## amorphous ITZO (Sn:Zn:In = 57:39:4)
ML-r2SCAN+rVV10 results
remark: a learned potential made the glass
gravimetric density: 6.35 g/cc